Estimates for ideal, clean interfaces

- Pt (111)–Ta2Si (101) interface: ML-r2SCAN+rVV10 (remark: this method has passed no lab check, and failed one on pairs that react) interface separation energy 5.17 J m⁻²
- Ta2Ni (110) grown on HfIr3 (111): ML-r2SCAN+rVV10 work of separation per unit area 5.77 J m⁻²
- Ga3PO7 (11-20) grown on BaS3 (001): ML-r2SCAN+rVV10 work of separation per unit area 0.94 J m⁻²
- TbHg (100) grown on TmIn3 (100): ML-r2SCAN+rVV10 work of separation per unit area 2.38 J m⁻²
- Pmmn Ag3Sn(001) on Pnma GeSe(100): ML-r2SCAN+rVV10 (remark: this method failed a lab check: work of separation) work of separation per unit area 0.6 J m⁻²
- ScF3 (110) grown on Na2O (110): ML-r2SCAN+rVV10 work of separation per unit area 2.42 J m⁻²
- InGaAs2 (100) [zincblende (110)] grown on hexagonal CdS (11-20): ML-r2SCAN+rVV10 work of separation per unit area 0.58 J m⁻²
- P3121 Te(10-10) on P4/nmm BaZrN2(001): ML-r2SCAN+rVV10 work of separation per unit area 0.6 J m⁻²
- I4/mmm In(101) on Fm-3m Pd(111): ML-r2SCAN+rVV10 work of separation per unit area 3.28 J m⁻²
- I41/amd Sn(110) on P63/mmc NiSb(0001): ML-r2SCAN+rVV10 work of separation per unit area 2.63 J m⁻²
- P42/mnm SnO2(101) on Fm-3m SrF2(111): ML-r2SCAN+rVV10 work of separation per unit area 1.27 J m⁻²
- LuS (100) grown on Cu3TaS4 (100): ML-r2SCAN+rVV10 (remark: this method failed a lab check: work of separation) work of separation per unit area 1.48 J m⁻²
- BaF2 (110) grown on SrS (100): ML-r2SCAN+rVV10 work of separation per unit area 0.75 J m⁻²
- RuB2 (100) grown on PbCl2 (101): ML-r2SCAN+rVV10 (remark: this method failed a lab check: work of separation) work of separation per unit area 0.86 J m⁻²
- LaTaO4 (100) grown on Cu3TaS4 (110): ML-r2SCAN+rVV10 work of separation per unit area 0.91 J m⁻²
- ScRh3 (100) grown on Hf5Ge3 (10-10): ML-r2SCAN+rVV10 work of separation per unit area 5.57 J m⁻²
- AuSn4 (001) grown on Cu3Al (100): ML-r2SCAN+rVV10 work of separation per unit area 1.68 J m⁻²
- Ta2C (01-11) grown on TaRu (101): ML-r2SCAN+rVV10 work of separation per unit area 4.36 J m⁻²
- TaB2 (0001) grown on CaCd2Sb2 (0001): ML-r2SCAN+rVV10 (remark: this method failed a lab check: work of separation) work of separation per unit area 2.38 J m⁻²
- Hf3Ge2 (100) grown on Bi2Ir2O7 (100): ML-r2SCAN+rVV10 work of separation per unit area 5.07 J m⁻²
- Hf2Ge (211) grown on AlTi4N3 (0001): ML-r2SCAN+rVV10 work of separation per unit area 4.15 J m⁻²
- LaPb3 (100) grown on Be (10-10): ML-r2SCAN+rVV10 work of separation per unit area 2.12 J m⁻²
- TiPtGe (110) grown on Tb2O2Te (103): ML-r2SCAN+rVV10 work of separation per unit area 1.65 J m⁻²
- Os (10-10) grown on Ba2NF (10-14): ML-r2SCAN+rVV10 (remark: this method failed a lab check: work of separation) work of separation per unit area 2.07 J m⁻²